Estimated by a model fitted to DFT

Q: What does estimated r2SCAN+rVV10 give for R-3m PtCoO2(0001) deposited on P2_1/c MoO2(100)?
A: The work of interfacial separation is 3.72 J/m^2.

Task: estimate the estimated r2SCAN+rVV10 result for Fe(110) on Ti-terminated Mn5Si3-type Ti5Si3(10−11) (remark: this method has passed no lab check, and failed one on pairs that react).
Answer: work of separation (WoS) 4.25 J/m^2

Q: What does estimated r2SCAN+rVV10 give for Pm-3m CoAl(111) deposited on C2/m Gd3BiO3(001) (remark: this method failed a lab check: work of separation)?
A: The work of interfacial separation is 1.94 J/m^2.

Q: What does estimated r2SCAN+rVV10 give for I4_1/amd WB(001) deposited on I4_1/amd HfSiO4(110) (remark: this method failed a lab check: work of separation)?
A: The work of interfacial separation is 0.96 J/m^2.

Task: estimate the estimated r2SCAN+rVV10 result for P4/nmm PrSF(001) deposited on R-3m NaYS2(10-14).
Answer: work of interfacial separation 1.09 J/m^2

Q: What does estimated r2SCAN+rVV10 give for Fm-3m ScB12(110) deposited on Fm-3m BaF2(110) (remark: this method failed a lab check: work of separation)?
A: The work of interfacial separation is 1.2 J/m^2.

Q: What does estimated r2SCAN+rVV10 give for R-3m GaGeTe(0001) deposited on P4/nmm LaOF(101)?
A: The work of interfacial separation is 0.38 J/m^2.

Task: estimate the estimated r2SCAN+rVV10 result for P63/mmc Os(0001) on Immm Li2PdO2(001) (remark: this method failed a lab check: work of separation).
Answer: work of interfacial separation 0.99 J/m^2

Task: estimate the estimated r2SCAN+rVV10 result for P-3m1 CaCd2P2(10-11) deposited on P6_3/mmc BaAgP(0001).
Answer: work of interfacial separation 0.79 J/m^2

Q: What does estimated r2SCAN+rVV10 give for R-3m Ge4As2Te7(0001) on Fm-3m CsF(100)?
A: The work of interfacial separation is 0.2 J/m^2.

Task: estimate the estimated r2SCAN+rVV10 result for P63/mcm Zr5Si3(10-11) on Pm-3m MgAu(111).
Answer: work of interfacial separation 2.71 J/m^2

Q: What does estimated r2SCAN+rVV10 give for P6/mmm LaCu2(10-11) on P63/mmc Pm(0001)?
A: The work of interfacial separation is 2.24 J/m^2.

Q: What does estimated r2SCAN+rVV10 give for Im-3m W(110) deposited on R-3m SrCN2(11-20) (remark: this method failed a lab check: work of separation)?
A: The work of interfacial separation is 1.02 J/m^2.

Q: What does estimated r2SCAN+rVV10 give for Pm-3m FeRh(100) deposited on C2/m HgCdO2(100) (remark: this method failed a lab check: work of separation)?
A: The work of interfacial separation is 3.3 J/m^2.

Q: What does estimated r2SCAN+rVV10 give for P6/mmm YSi2(10-10) on Fm-3m NiO(100) (remark: this method failed a lab check: work of separation)?
A: The work of interfacial separation is 1.14 J/m^2.

Task: estimate the estimated r2SCAN+rVV10 result for P6_3/mmc Os(0001) deposited on Fm-3m ScAs(100).
Answer: work of interfacial separation 2.57 J/m^2

Task: estimate the estimated r2SCAN+rVV10 result for Pm-3m Ba3SnO(110) deposited on I-42d CuGaSe2(110) (remark: this method failed a lab check: work of separation).
Answer: work of interfacial separation 1.28 J/m^2

Q: What does estimated r2SCAN+rVV10 give for P2_1/m Ta2Se3(10-1) deposited on Cmcm CrB(111)?
A: The work of interfacial separation is 1.03 J/m^2.

Q: What does estimated r2SCAN+rVV10 give for R-3c Zr3O(10-11) on P63/mmc Zr2InN(10-10)?
A: The work of interfacial separation is 1.89 J/m^2.

Q: What does estimated r2SCAN+rVV10 give for I4/mcm Hf2Si(211) deposited on Pbcn Mo2C(101)?
A: The work of interfacial separation is 4.23 J/m^2.

Task: estimate the estimated r2SCAN+rVV10 result for Fd-3m ZrW2(100) deposited on F-43m CdS(110) (remark: this method failed a lab check: work of separation).
Answer: work of interfacial separation 2.58 J/m^2

Task: estimate the estimated r2SCAN+rVV10 result for I4/mcm AgAuF4(100) on Pnma CaSnO3(010).
Answer: work of interfacial separation 1.2 J/m^2

Task: estimate the estimated r2SCAN+rVV10 result for P6_3/mmc AlTi4N3(0001) deposited on Pmmn Ag3Sn(100).
Answer: work of interfacial separation 3.61 J/m^2

Task: estimate the estimated r2SCAN+rVV10 result for Im-3m Nb(110) on Cmcm TaB(010).
Answer: work of interfacial separation 5.56 J/m^2

Task: estimate the estimated r2SCAN+rVV10 result for Pm-3m YbIn(111) deposited on Cmcm ZrSi(010).
Answer: work of interfacial separation 1.99 J/m^2

Q: What does estimated r2SCAN+rVV10 give for Pnma TlF3(010) deposited on I-42d AgGaTe2(110)?
A: The work of interfacial separation is 0.8 J/m^2.

Q: What does estimated r2SCAN+rVV10 give for Im-3m Li(100) deposited on P6_3/mmc Hf(10-10)?
A: The work of interfacial separation is 1.83 J/m^2.

Q: What does estimated r2SCAN+rVV10 give for R-3m Al4C3(0001) deposited on R3m InSe(0001)?
A: The work of interfacial separation is 0.29 J/m^2.

Q: What does estimated r2SCAN+rVV10 give for I4/mmm TiAl3(101) on Pnma Mg2SiO4(100) (remark: this method failed a lab check: work of separation)?
A: The work of interfacial separation is 1.25 J/m^2.

Task: estimate the estimated r2SCAN+rVV10 result for R-3m Ge4As2Te7(0001) deposited on I4/mmm Ba4Sb2O(001).
Answer: work of interfacial separation 0.53 J/m^2

Q: What does estimated r2SCAN+rVV10 give for R-3m RbSmSe2(10-14) deposited on Fm-3m KCl(110)?
A: The work of interfacial separation is 0.39 J/m^2.

Q: What does estimated r2SCAN+rVV10 give for I4_1/a CaZnF4(001) deposited on Pnma Sr3GeO(010)?
A: The work of interfacial separation is 1.45 J/m^2.